Output of a DFT surrogate for real and hypothetical materials (not calculations):

compound  space group  functional  remark  result
rhombohedral CuBa2Ge  No. 160  ML-DFT (r2SCAN)  -  plasma energy ħω_p 2.22 eV
Si1−xGex (x = 0.9375)/GaP1−xSbx (x = 0.5) heterojunction grown on GaAs(001)  -  ML-HSE06 + SOC  this method failed a lab check  CBO (GaP0.5Sb0.5 − Si0.0625Ge0.9375) 0.28 eV